ML estimates

At the ML-r2SCAN level, La3Se3Ga8 (F-43m) shows a bulk/shear modulus ratio of 2.0.

At the ML-r2SCAN level, ordered Cs0.75K0.25V3O8 (Pca21) shows a bulk/shear modulus ratio of 1.9.